Estimated by a model fitted to DFT

Q: What does ML-HSE06 give for Sn on Hf's site next to interstitial Cr in monoclinic HfO2 (space group P21/c)?
A: The binding energy for E_F pinned at the conduction band's bottom is -0.16 eV.

Q: What does ML-HSE06 give for a Li_i interstitial beside Be in place of one Si atom in 4H-SiC?
A: The defect-pair binding energy for Be_Si(-2) + Li_i(+1) → Be_Si–Li_i(-1) is 2.1 eV.

Task: estimate the surrogate HSE06 result for P at a site normally held by Al adjacent to F substituting for O in θ-Al2O3.
Answer: binding energy, neutral complex from neutral partners 1.85 eV

Q: What does ML-HSE06 hybrid DFT give for a vanadium interstitial defect neighboring palladium on a lattice site in Si-I?
A: The binding energy of the complex (energy cost of separating the pair) for Pd_Si^{-1} + vanadium_i^{+1} -> (Pd_Si-vanadium_i)^{0} is 1.47 eV.

Q: What does ML-predicted HSE06 give for Li in place of one Al atom paired with a Sn_Al substitution in 2H-AlN?
A: The energy gain upon Li_Al(0) + Sn_Al(+1) → Li_Al–Sn_Al(+1) is 0.31 eV.